Estimated by a model fitted to DFT

Crystal & Method & Remark & Work of separation (WoS) [J m-2] \\
\hline
Im-3m Li(110) on Pm-3m HoHg(110) & ML-r²SCAN+rVV10 & - & 1.52 \\
R32 Ni$_{3}$S$_{2}$ (10-11) deposited on I4/mcm Cr$_{5}$B$_{3}$ (101) & ML-r²SCAN+rVV10 & - & 3.35 \\
P6$_{2}$22 NbSi$_{2}$ (10-11) deposited on R-3c Ga$_{2}$O$_{3}$ (01-12) & ML-r²SCAN+rVV10 & this method failed a lab check: work of separation & 1.88 \\
I4/mmm Ba$_{3}$In$_{2}$O$_{6}$ (001) deposited on Fd-3m ZnFe$_{2}$O$_{4}$ (100) & ML-r²SCAN+rVV10 & - & 1.57 \\
Im-3m W (100) deposited on Pnma PtGe (001) & ML-r²SCAN+rVV10 & - & 4.3 \\
C2/m Nb$_{6}$C$_{5}$ (110) deposited on Fm-3m Li$_{2}$Se (111) & ML-r²SCAN+rVV10 & this method failed a lab check: work of separation & 1.58 \\
P4/mmm Ba2Nb5O9(001) on F-43m GaAs(100) & ML-r²SCAN+rVV10 & this method failed a lab check: work of separation & 1.25 \\
P-3m1 SrMg2Bi2(0001) on P-62m CaAgP(10-10) & ML-r²SCAN+rVV10 & - & 1.32 \\
Fm-3m NiSi2(111) on P-3m1 Sc2C(0001) & ML-r²SCAN+rVV10 & - & 3.17 \\
Pm-3m ErMg (100) deposited on F-43m AlAs (100) & ML-r²SCAN+rVV10 & this method failed a lab check: work of separation & 2.68 \\
P-3m1 Ag$_{2}$F (10-10) deposited on Pm-3m FeRh (110) & ML-r²SCAN+rVV10 & - & 2.42 \\
P6$_{3}$/mmc Ru (10-10) deposited on R-3 CaSnF$_{6}$ (01-12) & ML-r²SCAN+rVV10 & this method failed a lab check: work of separation & 0.73 \\
Cmcm TiSi$_{2}$ (010) deposited on R-3m BaSiF$_{6}$ (10-10) & ML-r²SCAN+rVV10 & this method failed a lab check: work of separation & 0.54 \\
Imm2 Cu$_{2}$SnTe$_{3}$ (101) deposited on Fd-3m NdPt$_{2}$ (100) & ML-r²SCAN+rVV10 & - & 2.11 \\